Surrogate-model predictions

Q: What does surrogate HSE06 hybrid DFT give for Sn on Hf's site next to interstitial H in monoclinic HfO2 (P21/c)?
A: The binding energy E$_b$ for Fermi level in the middle of the gap (positive if bound) is 0.1 eV.

Task: estimate the estimated HSE06 hybrid DFT result for a chlorine interstitial defect paired with a hydrogen interstitial defect in 4H-carborundum.
Answer: binding energy E$_b$ for Fermi level in the middle of the gap (positive if bound) 1.08 eV